Surrogate-model predictions for possibly hypothetical materials

[ML-r²SCAN+D3] glassy Sb₀.₃₄S₀.₆₆ (remark: a learned potential made the glass): formation energy per atom = -0.17 eV atom⁻¹
[ML-r2SCAN] amorphous Si79Cr16Ti5 oxynitride with 22% N (remark: a learned potential made the glass): formation energy per atom = -2.40 eV atom⁻¹
[ML-r²SCAN+D3] glassy Ga₀.₂₁Ge₀.₀₆Te₀.₁₂S₀.₆₁ (remark: a learned potential made the glass): formation energy per atom = -0.35 eV atom⁻¹
[ML-r²SCAN+D3] glassy As₀.₆₆Te₀.₂Se₀.₁₄ (remark: a learned potential made the glass): formation energy per atom = 0.10 eV atom⁻¹
[ML-r²SCAN+D3] glassy Ge₀.₂₆As₀.₀₈Se₀.₆₆ (remark: a learned potential made the glass): formation energy per atom = -0.14 eV atom⁻¹
[ML-r²SCAN+D3] amorphous As45Sb55 (remark: a learned potential made the glass): formation energy per atom = 0.00 eV atom⁻¹
[ML-r2SCAN] glassy silicon tantalum magnesium oxynitride (Ta/(Si+Ta+Mg) = 0.29, Mg/(Si+Ta+Mg) = 0.04, N/(N+O) = 0.36) (remark: a learned potential made the glass): formation energy per atom = -2.14 eV atom⁻¹
[ML-r²SCAN+D3] glassy Ga₀.₁₆As₀.₅₅Se₀.₀₉S₀.₂ (remark: a learned potential made the glass): formation energy per atom = -0.16 eV atom⁻¹
[ML-r2SCAN] amorphous Mg58Al42 oxynitride with 36% N (remark: a learned potential made the glass): formation energy per atom = -2.18 eV atom⁻¹
[ML-r2SCAN] 84.4SiO₂–11.5WO₃–4.2Sc₂O₃ glass (mol%) (remark: a learned potential made the glass): formation energy per atom = -2.87 eV atom⁻¹
[ML-r2SCAN] glassy Mg₀.₆₈Si₀.₂₄Sr₀.₀₈O₁.₂₄ (remark: a learned potential made the glass): formation energy per atom = -2.93 eV atom⁻¹
[ML-r²SCAN+D3] glassy Ge₀.₁₂Si₀.₀₆Sb₀.₀₄Te₀.₆₃Se₀.₁₅ (remark: a learned potential made the glass): formation energy per atom = 0.00 eV atom⁻¹
[ML-r2SCAN] amorphous Al59As41 oxide (remark: a learned potential made the glass): formation energy per atom = -2.64 eV atom⁻¹
[ML-r2SCAN] amorphous As64Sr23Y13 oxide (remark: a learned potential made the glass): formation energy per atom = -2.42 eV atom⁻¹
[ML-r²SCAN+D3] amorphous As46Te37Se17 (remark: a learned potential made the glass): formation energy per atom = 0.09 eV atom⁻¹
[ML-r2SCAN] glassy aluminum silicon oxynitride (Si/(Al+Si) = 0.49, N/(N+O) = 0.12) (remark: a learned potential made the glass): formation energy per atom = -2.74 eV atom⁻¹
[ML-r2SCAN] glassy silicon tantalum oxynitride (Ta/(Si+Ta) = 0.19, N/(N+O) = 0.32) (remark: a learned potential made the glass): formation energy per atom = -2.21 eV atom⁻¹
[ML-r²SCAN+D3] glassy Pd₀.₁₆Sb₀.₅₄Se₀.₀₆S₀.₂₄ (remark: a learned potential made the glass): formation energy per atom = -0.26 eV atom⁻¹
[ML-r²SCAN+D3] glassy Si₀.₀₇As₀.₁₂Te₀.₆₄Se₀.₁₇ (remark: a learned potential made the glass): formation energy per atom = 0.04 eV atom⁻¹
[ML-r²SCAN+D3] glassy Si₀.₁₂As₀.₅₁Te₀.₃Se₀.₀₇ (remark: a learned potential made the glass): formation energy per atom = 0.06 eV atom⁻¹
[ML-r2SCAN] amorphous Ti56Mg20La15Ga9 oxide (remark: a learned potential made the glass): formation energy per atom = -2.99 eV atom⁻¹
[ML-r²SCAN+D3] glassy Ge₀.₄₅Sb₀.₁₅Te₀.₂₁Se₀.₁₉ (remark: a learned potential made the glass): formation energy per atom = 0.01 eV atom⁻¹
[ML-r²SCAN+D3] glassy Ge₀.₇₄Sb₀.₀₈Te₀.₁₈ (remark: a learned potential made the glass): formation energy per atom = 0.02 eV atom⁻¹
[ML-r2SCAN] amorphous Si48Sr31Ni21 oxynitride with 17% N (remark: a learned potential made the glass): formation energy per atom = -2.59 eV atom⁻¹